Estimated by a model fitted to DFT

| compound | functional | remark | ideal work of separation (W_sep) [J/m^2] |
|---|---|---|---|
| P213 RuSi(100) on R-3m CuGaO2(01-12) | surrogate r²SCAN+rVV10 | - | 1.41 |
| fcc Pt (111) on monoclinic V2O5 (001) | surrogate r²SCAN+rVV10 | this method failed a lab check: work of separation | 0.73 |